formula, method, interface dipole [eV]
PbClF(001)/CaTe(100) interface, ML-r2SCAN+rVV10, 0.44
NiB(010)/NiO(100) interface, ML-r2SCAN+rVV10, 1.00